Machine-learning estimates, not calculations

We ran ML-predicted DFT-HSE06 on the oxygen-fluorine pair (O(C)–F(C)) in 4H-SiC (P63mc) and found that its complex binding energy (EF at the VBM, positive means attraction) is -1.98 eV.

When the chromium-yttrium pair (Cr(i)–Y(Hf)) in polar orthorhombic HfO2 (Pca21) is calculated with surrogate DFT-HSE06, the complex binding energy (neutral defects, positive means attraction) is 3.65 eV.